| formula | space group | functional | remark | result |
|---|---|---|---|---|
| Ba3Sc4O9 | R-3m | ML-r2SCAN | - | clamped-ion permittivity ε$_{∞}$ computed with the r2SCAN functional 4.30 |
| hexagonal BN(0001)/KErTe$_{2}$(10$\bar{1}$4) stack | - | ML-r²SCAN+rVV10 | this method failed a lab check | work of separation 0.28 J m⁻² |
| hexagonal Be$_{3}$BaO$_{4}$ | P$\bar{6}$2c | ML-r²SCAN+D4 | - | B$_{0}$ 142 GPa |
| monoclinic AlPdF$_{5}$ | C2/c | ML-r2SCAN | - | estimated band gap 1.58 eV |
| TiSi/AlN(000$\bar{1}$) interface | - | ML-r²SCAN with HSE06 band edges | this method failed a lab check | electron Schottky barrier 2.15 eV |
| orthorhombic Pd$_{6}$Ni$_{2}$V | Fmmm | ML-r2SCAN | - | estimated band gap 0.00 eV |
| amorphous Hf$_{37.6}$P$_{1.6}$O$_{24.3}$N$_{36.5}$ | - | ML-r²SCAN+rVV10 | a learned potential made the glass | formation energy per atom -2.46 eV atom⁻¹ |
| Ta14VCrN16 | P-62m | ML-r2SCAN | - | estimated band gap 0.00 eV |